Rough figures, taken from calculations and perturbed at random

crystal, symmetry, case, theory, remark, result
o-hafnium dioxide, #29, N-Ta pair (NO–TaHf), approximate HSE06, -, binding energy of the complex for neutral defects (isolated defects minus complex) 3.8 eV
wurtzite gallium(III) nitride, #186, Al-F pair (AlGa–FN), approximate HSE06, -, binding energy of the complex for Al(Ga)^0 + F(N)^+2 -> (Al(Ga)–F(N))^+2 (isolated defects minus complex) 0.02 eV
monoclinic zirconium oxide, #14, Sc-Si pair (ScZr–SiZr), approximate HSE06, the host may rearrange around Sc_Zr–Si_Zr(+2); the host may rearrange around Sc_Zr(+1), binding energy of the complex for Sc(Zr)^+1 + Si(Zr)^+1 -> (Sc(Zr)–Si(Zr))^+2 (isolated defects minus complex) -0.19 eV
monoclinic gallia, -, Fe-S pair (FeGa–SO), approximate HSE06, -, binding energy of the complex for Fe(Ga)^0 + S(O)^+2 -> (Fe(Ga)–S(O))^+2 (isolated defects minus complex) 0.08 eV
alpha-quartz silicon dioxide, #154, Al-Ga pair (AlSi–GaSi), approximate HSE06, -, binding energy of the complex for Al(Si)^-1 + Ga(Si)^0 -> (Al(Si)–Ga(Si))^-1 (isolated defects minus complex) 1.04 eV
rock salt magnesia, -, Li-N pair (LiMg–NO), approximate HSE06, -, binding energy of the complex for Li(Mg)^-1 + N(O)^-1 -> (Li(Mg)–N(O))^-2 (isolated defects minus complex) -0.73 eV
cubic indium(III) phosphide, #216, C-Cd pair (CP–CdIn), approximate HSE06, C_P–Cd_In can rearrange into a lower defect, binding energy of the complex for C(P)^-1 + Cd(In)^-1 -> (C(P)–Cd(In))^-2 (isolated defects minus complex) -0.69 eV
Si2N2O, Cmc21, vacancy of Si next to interstitial H, approximate HSE06, the host may rearrange around v_Si–H_i(0); v_Si–H_i(0) may not be converged; v_Si can rearrange into a lower defect, binding energy of the complex for neutral defects (isolated defects minus complex) 4.61 eV